These calculated values have been blurred a little, so none is exact.

Question: For Pm-3m TiIr3(100) on I-42m Cu2CdSnTe4(001) (remark: this method failed a lab check: a barrier's change between two metals on one substrate), what is the ΦBp in approximate r2SCAN+rVV10 with HSE06 band edges? Answer: about 0.52 eV.
Density functional theory with approximate r2SCAN with HSE06 band edges puts the ΦBp for OsB2 on AlN(10-10) (remark: this method failed its lab check) at about 3.2 eV.
For the ΦBp of a largely disordered VZr/Al2O3 gate stack, interfacial oxygen 7 nm⁻² (remark: a learned potential made the glass; doubtful), approximate r2SCAN with HSE06 band edges yields 4.49 eV.
System: TiC on ZnO(0001) (remark: this method failed its lab check); functional: approximate r2SCAN with HSE06 band edges; ΦBp: 2.6 eV.
The approximate r2SCAN with HSE06 band edges ΦBp for the O-terminated diamond (001)/TaSi2 interface (remark: this method failed its lab check) is 2.39 eV.
The approximate r2SCAN with HSE06 band edges data give the ΦBp for a Co3Mo/ZrO2 gate stack (remark: a learned potential made the glass; doubtful) as about 3.54 eV.
